Surrogate-model predictions

ML-r2SCAN+rVV10 gives an YbHg(100) (Pm-3m)/CaAgAs(10-10) (P-62m) junction (remark: this method failed a lab check: work of separation) a work of separation of 2.23 J/m².